Os(0001) on Sn-ended Zr2SnC(0001) (211 MAX structure) by ML-r2SCAN+rVV10 (remark: this method failed a lab check) => work of separation 3.5 J/m²